Estimated by a model fitted to DFT

| formula | symmetry | case | method | remark | result |
|---|---|---|---|---|---|
| monoclinic HfO2 | P21/c | Si on Hf's site next to interstitial Hf | estimated DFT-HSE06 | shallow levels aren't counted | transition level above valence band (+3/+2) 3.34 eV |
| wurtzite GaN | P63mc | Hf on Ga's site next to interstitial O | ML-estimated DFT-HSE06 | - | binding energy (positive if they attract) (Fermi level at mid-gap) 0.6 eV |
| C | Fd-3m | Fe migration by the interstitial mechanism, diamond-cubic, charge 0 | estimated DFT-HSE06 | - | migration barrier 1.39 eV |
| β-gallium oxide | - | Ca–N defect pair (Ca(Ga)–Nᵢ) | ML-predicted DFT-HSE06 | shallow levels aren't counted | transition level above valence band (+1/0) 1.78 eV |
| zinc-blende indium phosphide | - | As–Si defect pair (As(In)–Si(In)) | ML-estimated DFT-HSE06 | shallow levels aren't counted | transition level above valence band (+3/+2) 0.31 eV |
| θ-alumina | - | F–Se defect pair (F(O)–Se(O)) | ML-estimated DFT-HSE06 | - | binding energy (positive if they attract) (F_O(+1) + Se_O(0) → F_O–Se_O(+1)) 0.31 eV |
| tetragonal SrTiO3 | I4/mcm | Na on Sr's site next to P on Ti's site | ML-DFT-HSE06 | - | binding energy (positive if they attract) (between neutral defects) 3.06 eV |
| bixbyite In2O3 | Ia-3 | Mg on In's site next to interstitial Ni | estimated DFT-HSE06 | - | binding energy (positive if they attract) (Mg_In(-1) + Ni_i(+2) → Mg_In–Ni_i(+1)) 1.41 eV |
| α-tin monoxide | - | K–Si defect pair (K(Sn)–Si(Sn)) | ML-predicted DFT-HSE06 | shallow levels aren't counted | transition level below conduction band (0/-1) 0.49 eV |
| wurtzite zinc oxide | - | diffusion of the N(O)-V(O) complex, q=+3 | ML-predicted DFT-r2SCAN | - | migration barrier 1.41 eV |
| diamond cubic Si | Fd-3m | O on Si's site next to interstitial Cr | ML-estimated DFT-HSE06 | shallow levels aren't counted | transition level above valence band (+1/0) 0.33 eV |
| monoclinic zirconia | - | Li–O defect pair (Liᵢ–Oᵢ) | ML-predicted DFT-HSE06 | shallow levels aren't counted | transition level above valence band (+1/-1) 2.15 eV |
| wurtzite BeO | P63mc | interstitial H next to interstitial Li | estimated DFT-HSE06 | shallow levels aren't counted | transition level above valence band (0/-2) 9.01 eV |
| zircon-type ZrSiO₄ | - | Pd hopping between interstitial positions, q=0 | ML-DFT-r2SCAN | - | migration barrier 0.14 eV |
| rhombohedral lithium tantalate | - | Sn hopping between interstitial positions, q=+4 | surrogate DFT-r2SCAN | - | migration barrier 3.05 eV |
| zinc-blende SiGe | F-43m | Pt on Si's site next to interstitial Cu, an ordered alloy | ML-estimated DFT-HSE06 | - | binding energy (positive if they attract) (between neutral defects) 1.25 eV |
| monoclinic InGaZnO₄ (IGZO) | P2/m | Mg–N defect pair (Mg(In)–Nᵢ), atomically ordered alloy | ML-predicted DFT-HSE06 | shallow levels aren't counted | transition level above valence band (-1/-2) 2.92 eV |
| c-boron nitride | - | La–vacancy defect pair (La(B)–V(N)) | estimated DFT-HSE06 | - | binding energy (positive if they attract) (Fermi level at the conduction band's bottom) 4.66 eV |
| ordered zinc-blende InGaAs₂ | - | Mo hopping between interstitial positions, q=+1 | ML-DFT-r2SCAN | - | migration barrier 0.66 eV |
| cubic Y2O3 | Ia-3 | As on O's site next to Nb on Y's site | ML-estimated DFT-HSE06 | - | binding energy (positive if they attract) (Fermi level at mid-gap) 1.74 eV |
| Si2N2O | Cmc21 | Ti on Si's site next to interstitial F | ML-DFT-HSE06 | - | binding energy (positive if they attract) (Ti_Si(-2) + F_i(-1) → Ti_Si–F_i(-3)) -0.25 eV |
| alpha-quartz silica | - | Li–Sc defect pair (Li(Si)–Sc(Si)) | surrogate DFT-HSE06 | - | binding energy (positive if they attract) (Fermi level at the conduction band's bottom) -2.01 eV |
| rutile tin dioxide | - | Ti–N defect pair (Ti(Sn)–Nᵢ) | ML-DFT-HSE06 | - | binding energy (positive if they attract) (Ti_Sn(0) + N_i(-1) → Ti_Sn–N_i(-1)) 0.58 eV |
| 4H-silicon carbide | - | Cl–N defect pair (Clᵢ–Nᵢ) | ML-estimated DFT-HSE06 | - | binding energy (positive if they attract) (between neutral defects) 3.32 eV |
| alpha-quartz GeO2 | P3121 | Mg on Ge's site next to interstitial Cr | ML-DFT-HSE06 | - | binding energy (positive if they attract) (Mg_Ge(0) + Cr_i(+2) → Mg_Ge–Cr_i(+2)) 1.79 eV |
| diamond-cubic germanium | - | Ta hopping between interstitial positions, q=+1 | estimated DFT-HSE06 | - | migration barrier 1.43 eV |
| monoclinic HfZrO₄ (HZO) | Pc | F–S defect pair (F(O)–S(O)), atomically ordered alloy | ML-predicted DFT-HSE06 | - | binding energy (positive if they attract) (F_O(+1) + S_O(+2) → F_O–S_O(+3)) -0.06 eV |
| zinc-blende ZnTe | - | diffusion of the I(Te)-V(Te) complex, q=+1 | ML-estimated DFT-HSE06 | - | migration barrier 2.04 eV |
| fluorite ceria | - | N–Ta defect pair (N(O)–Ta(Ce)) | ML-predicted DFT-HSE06 | - | binding energy (positive if they attract) (N_O(+5) + Ta_Ce(+1) → N_O–Ta_Ce(+6)) 0.42 eV |
| rutile TiO2 | P42/mnm | Li on Ti's site next to Sc on Ti's site | surrogate DFT-HSE06 | shallow levels aren't counted | transition level above valence band (0/-1) 0.43 eV |
| zircon-type hafnium silicate | - | Ba–Se defect pair (Ba(Hf)–Se(O)) | ML-estimated DFT-HSE06 | shallow levels aren't counted | transition level above valence band (+4/+2) 0.36 eV |
| La2O3 | P-3m1 | Re migration by the vacancy mechanism, hexagonal, on La's site, paired with a vacancy of La, charge -3 | ML-DFT-r2SCAN | - | migration barrier 2.09 eV |